Estimates, from a fitted model

Short answer: ML-estimated direct energy gap of Ba2CaIn2O6 (I4/mmm) is 3.32 eV.